Ir3Ta on an amorphous zirconia substrate was studied in ML-r²SCAN (remark: a learned potential made the glass; this method failed a lab check), where its effective workfunction Φ_eff equals 4.51 eV.

Within ML-r²SCAN, La3Cr on an amorphous hafnium silicate substrate (remark: a learned potential made the glass; this method failed a lab check) is found to have an effective workfunction Φ_eff of 3.69 eV.

TiCd on an amorphous alumina substrate was studied in ML-r²SCAN (remark: a learned potential made the glass; this method failed a lab check), where its effective workfunction Φ_eff equals 3.77 eV.

Co3Mg on amorphous ZrO2 was studied in ML-r²SCAN (remark: a learned potential made the glass; this method failed a lab check), where its effective workfunction Φ_eff equals 3.70 eV.

Within ML-r²SCAN, Ta3In on an amorphous zirconia substrate (remark: a learned potential made the glass; this method failed a lab check) is found to have an effective workfunction Φ_eff of 3.98 eV.

LaPt on amorphous Al2O3 with 7 O/nm² between them was studied in ML-r²SCAN (remark: a learned potential made the glass; this method failed a lab check), where its effective workfunction Φ_eff equals 3.82 eV.

Within ML-r²SCAN, crystalline Sb3Pd on amorphous Al2O3 (remark: a learned potential made the glass; this method failed a lab check) is found to have an effective workfunction Φ_eff of 4.73 eV.

Within ML-r²SCAN, Be3Y on an amorphous silica substrate (remark: a learned potential made the glass; this method failed a lab check) is found to have an effective workfunction Φ_eff of 3.23 eV.